Estimates for ideal, clean interfaces

Formula, Method, Remark, Result
TaMoN (001) (P4/nmm) on a ZrMo2 (110) (Fd-3m) substrate, ML-predicted r2SCAN+rVV10, -, ideal work of separation (W_sep) 3 J/m2
AlGa3N4 (010) (Cm) [wurtzite (11-20)] on a Ba2MgWO6 (111) (Fm-3m) substrate, ML-predicted r2SCAN+rVV10, -, ideal work of separation (W_sep) 1.3 J/m2
Fm-3m TaN(100) on I-42d CuAlSe2(110), ML-predicted r2SCAN+rVV10, this method failed a lab check: work of separation, ideal work of separation (W_sep) 1.1 J/m2
Cr (110) on an YB-terminated YB2 (11−21) (aluminium diboride structure) substrate, ML-predicted r2SCAN+rVV10, "this method has passed no lab check, and failed one on pairs that react", separation work 4 J/m2